Surrogate-model predictions

TiSe(10-10) on a NiSi(011) substrate was studied in ML-r2SCAN+rVV10, where its work of separation per unit area equals 1.5 J/m². Within ML-r2SCAN+rVV10, Pm-3m PaIr3(110) on Pnma SrY2O4(100) (remark: this method failed a lab check: work of separation) is found to have a work of separation per unit area of 1.53 J/m². Pb(111) on a CaPtF6(01-12) substrate was studied in ML-r2SCAN+rVV10 (remark: this method failed a lab check: work of separation), where its work of separation per unit area equals 0.73 J/m². Within ML-r2SCAN+rVV10, P6322 Ni3N(0001) on I-42d CaGeN2(001) (remark: this method failed a lab check: work of separation) is found to have a work of separation per unit area of 2.71 J/m². Within ML-r2SCAN+rVV10, PtAs2(110) on an As2Se3(010) substrate is found to have a work of separation per unit area of 0.64 J/m². Within ML-r2SCAN+rVV10, YSF(0001) on a BaBr2(100) substrate is found to have a work of separation per unit area of 0.6 J/m². Within ML-r2SCAN+rVV10, Cmc21 BaZnF4(110) on P3121 Te(10-10) is found to have a work of separation per unit area of 0.27 J/m². SrTl(111) on a WN(10-12) substrate was studied in ML-r2SCAN+rVV10, where its work of separation per unit area equals 2.38 J/m². Within ML-r2SCAN+rVV10, Pb(111) on SnO(001) (litharge structure) (remark: this method failed a lab check: a work of adhesion's change between two substrates) is found to have an interface separation energy of 0.37 J/m². Within ML-r2SCAN+rVV10, P4/mbm Hf3Ge2(100) on Cmmm Ta5B6(010) is found to have a work of separation per unit area of 3.85 J/m². NbP(001) on a Sm2O2Te(101) substrate was studied in ML-r2SCAN+rVV10 (remark: this method failed a lab check: work of separation), where its work of separation per unit area equals 2.05 J/m². Within ML-r2SCAN+rVV10, IrO2(100) on a RbBr(100) substrate (remark: this method failed a lab check: work of separation) is found to have a work of separation per unit area of 0.41 J/m².